README: all listed values are machine-learned estimates of what the stated method would give and should not be cited as calculations or measurements. Some random noise has been added.

For F on O's site next to Mo on Al's site in rhombohedral LaAlO3 (R-3c), the binding energy (positive if they attract) (between neutral defects) expected from ML-estimated HSE06 is about 0.3 eV.
We report the ML-estimated HSE06 vacancy-dopant cluster binding energy (amount by which the neutral cluster lies below all its isolated neutral parts) for the MgBi2V cluster in diamond cubic Si (Fd-3m) as about 5.89 eV.
The segregation energy (energy change on moving the dopant from inside the semiconductor to its most stable interface site) for an extra titanium atom between lattice sites at the Ni$_3$Ge (Cu3Au type)/Ge(110) interface (remark: an idealized interface), according to ML-estimated r2SCAN, is -2.7 eV.
Note that the ML-estimated r2SCAN relaxed work of separation for Pt(001) deposited over sulfur at 13.5 atoms per nm² on Hf-ended SrHfO$_3$(010) (remark: not checked against measurements) is 0.3 J/m².
Modelling a substitutional P impurity at the O site complexed with H at an interstitial site in α-quartz GeO₂ (P3₁21) with ML-estimated HSE06, one finds that the complex binding energy for neutral pair from neutral constituents (isolated defects minus complex) is 3.0 eV.
